Neural-network predictions (not simulated directly):

- interface of In0.0625Al0.5Ga0.4375N with Al0.5Ga0.5N, coherently strained to (10−10)-oriented ZnO: ML-HSE06 with spin–orbit coupling (remark: this method failed a lab check) barrier height for electrons going from In0.0625Al0.5Ga0.4375N to Al0.5Ga0.5N 0.16 eV
- interface of In0.25Ga0.75As0.75Sb0.25 with In0.9375Al0.0625P, coherently strained to (001)-oriented AlSb: ML-HSE06 with spin–orbit coupling (remark: this method failed a lab check) barrier height for electrons going from In0.25Ga0.75As0.75Sb0.25 to In0.9375Al0.0625P 0.37 eV
- Ge0.9375Sn0.0625/In0.75Ga0.25As on InP(001): ML-HSE06 with spin–orbit coupling (remark: this method failed a lab check) barrier height for electrons going from Ge0.9375Sn0.0625 to In0.75Ga0.25As -0.18 eV
- interface of In0.5Ga0.5As0.9375Sb0.0625 with In0.5Ga0.5Sb, coherently strained to (001)-oriented GaSb: ML-HSE06 with spin–orbit coupling (remark: this method failed a lab check) barrier height for electrons going from In0.5Ga0.5As0.9375Sb0.0625 to In0.5Ga0.5Sb 0.72 eV
- interface of Zn0.375Cd0.625Se with In0.25Al0.5625Ga0.1875P, coherently strained to (001)-oriented InP: ML-HSE06 with spin–orbit coupling (remark: this method failed a lab check) barrier height for electrons going from Zn0.375Cd0.625Se to In0.25Al0.5625Ga0.1875P 0.42 eV
- In0.125Ga0.875As/AlAs0.8125P0.1875 on AlAs0.875Sb0.125(110): ML-HSE06 with spin–orbit coupling (remark: this method failed a lab check) barrier height for electrons going from In0.125Ga0.875As to AlAs0.8125P0.1875 0.33 eV
- interface of In0.625Ga0.375As0.1875P0.8125 with Zn0.375Mg0.625Se0.875Te0.125, coherently strained to (001)-oriented InP: ML-HSE06 with spin–orbit coupling (remark: this method failed a lab check) barrier height for electrons going from In0.625Ga0.375As0.1875P0.8125 to Zn0.375Mg0.625Se0.875Te0.125 0.58 eV
- interface of ZnSe0.9375Te0.0625 with Zn0.1875Mg0.8125S, coherently strained to (001)-oriented Zn0.75Cd0.25Se: ML-HSE06 with spin–orbit coupling (remark: this method failed a lab check) barrier height for electrons going from ZnSe0.9375Te0.0625 to Zn0.1875Mg0.8125S 0.49 eV
- interface of In0.0625Ga0.9375As with GaAs, coherently strained to (001)-oriented AlAs0.75P0.25: ML-HSE06 with spin–orbit coupling (remark: this method failed a lab check) barrier height for electrons going from In0.0625Ga0.9375As to GaAs 0.09 eV
- interface of In0.375Ga0.625As0.875Sb0.125 with In0.5625Al0.4375As, coherently strained to (001)-oriented In0.375Al0.625As: ML-HSE06 with spin–orbit coupling (remark: this method failed a lab check) barrier height for electrons going from In0.375Ga0.625As0.875Sb0.125 to In0.5625Al0.4375As 0.39 eV
- interface of GaAs0.5625P0.4375 with AlAs0.6875P0.3125, coherently strained to (001)-oriented GaAs: ML-HSE06 with spin–orbit coupling (remark: this method failed a lab check) barrier height for electrons going from GaAs0.5625P0.4375 to AlAs0.6875P0.3125 -0.30 eV
- In0.4375Ga0.5625Sb/In0.1875Al0.8125Sb on InP0.4375Sb0.5625(001): ML-HSE06 with spin–orbit coupling (remark: this method failed a lab check) barrier height for electrons going from In0.4375Ga0.5625Sb to In0.1875Al0.8125Sb 0.77 eV